Estimates from a network trained on simulations for real and hypothetical materials.

Rh₅Ru₅Ag₃CoAl₈ (No. 194) was studied in ML-r2SCAN meta-GGA, where its formation energy equals -0.51 eV/atom.